These calculated values have been blurred a little, so none is exact

When Hf-site Al with an adjacent Hf vacancy [-5] in monoclinic HfO2 is calculated with approximate r2SCAN (remark: The guest and the vacancy have formal charges of one sign, so they may repel, and be kept together only by the definition), the diffusion barrier (along [0 0 1]) is 1.81 eV.
When the Ga_Si-C_i pair in silicon is calculated with approximate HSE06, the charge transition level (0/-1) below the conduction band minimum is 0.54 eV.
When S on N's site next to interstitial N in w-AlN is calculated with approximate HSE06 (remark: the host may rearrange around S_N–N_i(+2)), the binding energy (positive if they attract) (S_N(+1) + N_i(+1) → S_N–N_i(+2)) is -1.3 eV.
We ran approximate HSE06 on B substituting for Si as a nearest neighbour of the P_Si substitutional defect in β-Si3N4 (remark: some electrons of B_Si–P_Si(-4) may be the host's own; B_Si–P_Si(-4) may not be converged) and found that its -2/-4 thermodynamic level (from VBM) is 5.5 eV.